Approximate values from a learned model for materials that may not exist.

crystal; functional; remark; effective work function of the metal on the dielectric [eV]
CaZr on amorphous ZrO2 with 4.5 O/nm² between them; ML-r2SCAN meta-GGA; "a learned potential made the glass; this method failed a lab check"; 3.52
amorphous silica with a crystalline PdTiC2 metal gate; ML-r2SCAN meta-GGA; "a learned potential made the glass; this method failed a lab check"; 4.31